Approximate values from a learned model (not calculations).

ML-r²SCAN run on Zn₃Cu₂Zr (P6/mmm) finished: enthalpy of formation = -0.23 eV atom⁻¹
ML-r²SCAN run on BaY5Zn6 (Cmmm) finished: enthalpy of formation = -0.31 eV atom⁻¹
ML-r2SCAN+U run on VLiF₃ (R3c) finished: enthalpy of formation = -3.07 eV atom⁻¹
ML-r²SCAN run on Sc3Ir4Ga (Pmmm) finished: enthalpy of formation = -0.99 eV atom⁻¹
ML-r²SCAN run on FeBi₃Se₇ (P2₁) finished: enthalpy of formation = -0.31 eV atom⁻¹
ML-r²SCAN run on Pd₂SeHf₂ (P4/mbm) finished: enthalpy of formation = -0.80 eV atom⁻¹
ML-r²SCAN run on Cr₃Hf₃Y₇N₁₀ (P3₂21) finished: enthalpy of formation = -1.60 eV atom⁻¹
ML-r2SCAN+U run on CoSi₃Ni₅O₁₀ (P4mm) finished: enthalpy of formation = -1.83 eV atom⁻¹